Surrogate-model predictions for materials that may not exist (not first-principles results)

| Formula | Symmetry | Case | Theory | Result |
|---|---|---|---|---|
| ZnHgS2 | P-4m2 | temp. 300 K | ML-r2SCAN+rVV10 | four phonon percent of heat carrying phonons scattering 34.9 |
| PtCoAl2Ca2 | C2/m | - | ML-r²SCAN | universal anisotropy index 0.97 |
| In6ThLa | P4/mmm | - | ML-r²SCAN | rms Fermi velocity 7.62 ×10⁵ m/s |
| C2H8N5O3P | P2_1/c | - | ML-r2SCAN+rVV10 shifted to the HSE06 gap | refractive index at 589 nm 1.66 |
| Mg2CoSbO6 | P21/c | - | ML-r2SCAN+U | largest spin moment within a sphere 2.95 μB |
| Ca5Si2Li | I4/mcm | - | ML-r²SCAN | hydrostatic bulk modulus 31 GPa |
| Cu3Sc | P6_3/mmc | - | ML-r²SCAN | reflectance (633 nm) 52.0 % |
| Sm2Ga3Si | Pmm2 | - | ML-r2SCAN+rVV10 | density 7.12 g/cm³ |